crystal	symmetry	case	theory	remark	result
UNi9GeMo3O22	P-1	-	ML-r²SCAN+U	-	shear modulus 67 GPa
LaCsS₂	P2₁/c, no. 14	-	ML-r²SCAN and r²SCAN+rVV10	-	electronic permittivity 4.44
strontium titanate/potassium metaantimonate heterojunction on LSAT(001)	-	-	an ML model of a dielectric-dependent hybrid+SOC	this method failed a lab check	electron barrier from the first layer into the second -2.54 eV
dysprosium orthogallate (DyGaO₃)	Pnma, no. 62	-	ML-DFT-r2SCAN	-	electronic permittivity 4.20
Ti₅In₂Sn (112) surface	I4/mmm, no. 139	-	ML-DFT-r2SCAN	-	work function 4.04 eV
AcC₆N₉	Cmcm, no. 63	-	ML-DFT-r2SCAN	without LO-TO splitting	highest zone-center phonon 2414 cm-1
amorphous SiSrYON (22.8 at.% Si, 14.3 at.% Sr, 3.7 at.% Y, 46.8 at.% O and 12.4 at.% N)	-	-	ML-DFT-r2SCAN	a learned potential made the glass	predicted gap with tail states 3.46 eV
amorphous Ge–As–Te–S (7 at.% Ge, 12 at.% As, 71 at.% Te and 10 at.% S)	-	-	ML-r²SCAN+D3	a learned potential made the glass	formation energy 0.07 eV/atom
In₀.₁₂₅Ga₀.₈₇₅As₀.₆₂₅Sb₀.₃₇₅/In₀.₃₇₅Al₀.₆₂₅As₀.₅P₀.₅ heterojunction on MgS₀.₀₆₂₅Se₀.₉₃₇₅(001)	-	-	ML-HSE06+SOC	this method failed a lab check	hole barrier from the first layer into the second 0.82 eV
Y₄N₂O₃	C2/m, no. 12	-	ML-DFT-r2SCAN	-	static dielectric constant 16.2
amorphous Si57Ba34Ta9 oxynitride with 44% N	-	-	ML-r²SCAN with HSE06's shift	a learned potential made the glass; this method failed a lab check	predicted Tauc gap 3.96 eV
PbGe2Se3	P3m1	temperature: 300	ML-r²SCAN+rVV10	-	mean lattice thermal conductivity with one isotope of each element at 300 K by the Boltzmann equation in r2SCAN 1.18 W/(m K)
amorphous Ga60In40 oxide	-	-	ML-DFT-r2SCAN	a learned potential made the glass	static dielectric constant 13.4
GaTiNi3Se8	R3m	-	ML-DFT-HSE06	-	predicted band gap 0.00 eV
NiPd3Si4	I41md	-	ML-DFT-r2SCAN	-	mean linear thermal expansion at 300 K 10.9 ppm/K
amorphous tin boron oxide (B/(Sn+B) = 0.36)	-	-	ML-DFT-r2SCAN	a learned potential made the glass	static dielectric constant 11.3